Machine-learning estimates for real and hypothetical materials (not calculations).

ML-DFT (r2SCAN) run on BaSrRu₂O₈ (R3̄, No. 148) finished: hole mass = 17 m_e